None of the values below was calculated or measured; each is a machine-learned estimate of what the named method would yield. Some random noise has been added.

The ML-estimated HSE06 value of the E_bind (energy released on pairing) for neutral pair from neutral constituents for Bi on S's site next to interstitial Pt in 2H-MoS2 (P63/mmc) is about 1.3 eV.
In the ML-estimated HSE06 description of an Y–Na defect pair (Y_Zn–Na_Ga) in Ga1 In1 O4 Zn1 (P2/m, no. 10, compositionally ordered alloy), the E_bind for neutral pair from neutral constituents (energy cost of separating the pair) is 2.9 eV.
ML-estimated r²SCAN segregation energy (best interface site versus semiconductor bulk, negative values favour pile-up) for an interface between V3Pd and Si (111) containing a single chlorine interstitial (remark: an idealized interface): about -3.3 eV.
Entry for Ni on Si's site next to Se on Si's site in diamond cubic Si (Fd-3m): ML-estimated HSE06 pair binding energy (energy released on pairing) for neutral pair from neutral constituents = about 1.8 eV.
As for the TiSi2 (C54)/SiGe (110) heterointerface hosting nitrogen at an interstitial site (remark: an idealized interface), the best-site segregation energy (interface minus semiconductor interior) with ML-estimated r²SCAN comes out at -2.19 eV.
Our ML-estimated r²SCAN+rVV10 estimate of the relaxed work of separation for Pt3Sn (111) deposited over sulfur at a dose of 2.1e14 cm^-2 on AlF3 (01-12) (remark: this method failed a lab check: a work of adhesion's change between two substrates) is about 0.3 J/m².
For the V_Te-Mn_i complex in zinc telluride, ML-estimated HSE06 gives the binding energy of the complex for neutral defects (isolated defects minus complex) as 1.3 eV.
